Surrogate-model predictions for materials that may not exist:

- Hf2TiC2 (P3m1): ML-DFT-r2SCAN stiffness coefficient c33 327 GPa
- SrCaSc2F10 (Cc): ML-DFT-r2SCAN stiffness coefficient c33 109 GPa
- Hf2NiSn4Pd4Pt3 (P4/mmm): ML-DFT-r2SCAN stiffness coefficient c33 200 GPa
- Ca3InYSi2 (I-4c2): ML-DFT-r2SCAN stiffness coefficient c33 91 GPa
- SrNiPtAl5 (C2/m): ML-DFT-r2SCAN stiffness coefficient c33 149 GPa
- Y2SiTe (I41/amd): ML-DFT-r2SCAN stiffness coefficient c33 141 GPa
- Au2La3Ga2 (C2/m): ML-DFT-r2SCAN stiffness coefficient c33 89 GPa
- yttrium phosphate (Cmcm): ML-DFT-r2SCAN stiffness coefficient c33 211 GPa